None of the values below was calculated or measured; each is a machine-learned estimate of what the named method would yield. Some random noise has been added.

Note that the ML-predicted r2SCAN+rVV10 separation energy per unit area (after relaxation, impurity kept on the side that minimizes the energy) for Sn(100) bonded to MoO2(010) (tugarinovite structure) with an amount of O equivalent to 3/4 ML in between (remark: this method has passed no lab check, and failed one on pairs that react) is 1.1 J/m2.
The ML-predicted HSE06 data give the neutral-state binding energy for an interstitial Au atom and substitutional Sr in adjacent positions in the Ge lattice as 2.3 eV.
With ML-predicted HSE06, the defect binding energy (pair and separate parts all uncharged, positive means bound) for Cl substituting for As directly beside interstitial vanadium in In0.5Ga0.5As, with In and Ga in alternate (001) planes (the real alloy is mostly random) is 0.43 eV.
Method: ML-predicted r2SCAN; property: segregation energy (best interface site versus semiconductor bulk, negative values favour pile-up); structure: an interface between LaSn3 and SiGe(110) containing one Cu atom in an interstitial position (remark: an idealized interface); value: about -1.8 eV.
ML-predicted r2SCAN segregation energy (minimum dopant energy over interface sites minus its energy within the semiconductor) for an interface between Nb2Se3 and Si(110) containing F at an interstitial site (remark: an idealized interface): -1.3 eV.
The table lists the ML-predicted HSE06 trap binding energy (last interstitial only, all species neutral, positive if trapped) for the Sb4V complex in Ge (Fd-3m) after capturing an extra Zr atom between lattice sites as 1.43 eV.
Result for the VNi2/Ge(001) heterointerface hosting a substitutional P atom (remark: an idealized interface), ML-predicted r2SCAN level, solute segregation energy (energy with the dopant at its preferred interface site less that with it in the semiconductor): -1.4 eV.
